Task: estimate the ML-DFT-r2SCAN result for triclinic La2Co2TeSe3O6 [P1, triclinic].
Answer: static k value 19

Task: estimate the ML-r2SCAN and r2SCAN+rVV10 result for tetragonal Li6TaVSe8 [P-4m2, tetragonal].
Answer: static k value 5.0